Estimates, from a fitted model

ML-estimated a lattice parameter [ångströms]:
Gd2ReO2 (I4/mmm, tetragonal) 4.65
W0.87Mo0.13B2 (P63/mmc) 2.98
K2Si2Fe2O7 (P-3, trigonal) 6.20
GaNi2P (Fm-3m, cubic) 6.9
Hf(SeO4)2 (P213) 8.2
CoMoN2 (P63/mmc) 2.74
CaRbBe2Au2O6F (P-31c, trigonal) 6.02
Hf0.16Si0.84Se2 (P-3m1, trigonal) 6.6